At the ML-r²SCAN+D3 level, non-crystalline Sb27Al21Te52 (remark: a learned potential made the glass) shows a formation energy of -0.20 eV atom⁻¹. At the ML-r²SCAN+D3 level, non-crystalline Ge20Sb39Si13Se28 (remark: a learned potential made the glass) shows a formation energy of -0.03 eV atom⁻¹. At the ML-r²SCAN+D3 level, non-crystalline As29Ge11Te54Se6 (remark: a learned potential made the glass) shows a formation energy of 0.08 eV atom⁻¹. At the ML-r²SCAN level, non-crystalline 34.1Al2O3-24.6Sc2O3-41.3MgO (mol%) (remark: a learned potential made the glass) shows a formation energy of -3.22 eV atom⁻¹. At the ML-r²SCAN level, non-crystalline Si0.64Al0.3Sc0.06O1.439N0.254 (remark: a learned potential made the glass) shows a formation energy of -2.68 eV atom⁻¹. At the ML-r²SCAN+D3 level, non-crystalline Ge25Sb25Se50 (remark: a learned potential made the glass) shows a formation energy of -0.14 eV atom⁻¹. According to ML-r²SCAN, non-crystalline 78.8SiO2-18.8La2O3-2.4Ta2O5 (mol%) (remark: a learned potential made the glass) has a formation energy of -3.18 eV atom⁻¹. According to ML-r²SCAN+D3, non-crystalline Sb16Ga12Se40Te32 (remark: a learned potential made the glass) has a formation energy of -0.18 eV atom⁻¹. At the ML-r²SCAN level, non-crystalline 25.6Y2O3-49.6GeO2-24.8Al2O3 (mol%) (remark: a learned potential made the glass) shows a formation energy of -2.99 eV atom⁻¹. At the ML-r²SCAN level, non-crystalline 36.1Al2O3-50.3MgO-13.6SiO2 (mol%) (remark: a learned potential made the glass) shows a formation energy of -3.02 eV atom⁻¹. According to ML-r²SCAN+D3, non-crystalline Ge20Sb22As43Te15 (remark: a learned potential made the glass) has a formation energy of 0.06 eV atom⁻¹. At the ML-r²SCAN level, non-crystalline 85.7SiO2-9.7Al2O3-4.6Y2O3 (mol%) (remark: a learned potential made the glass) shows a formation energy of -3.01 eV atom⁻¹. At the ML-r²SCAN level, non-crystalline Si0.86Ta0.14O1.43N0.427 (remark: a learned potential made the glass) shows a formation energy of -2.39 eV atom⁻¹. According to ML-r²SCAN, non-crystalline Si0.78Mg0.22O0.89N0.593 (remark: a learned potential made the glass) has a formation energy of -2.10 eV atom⁻¹. At the ML-r²SCAN level, non-crystalline 31.4Sc2O3-40.9SiO2-14.6Y2O3-13.1TiO2 (mol%) (remark: a learned potential made the glass) shows a formation energy of -3.42 eV atom⁻¹. According to ML-r²SCAN+D3, non-crystalline As21Si18Se61 (remark: a learned potential made the glass) has a formation energy of -0.23 eV atom⁻¹.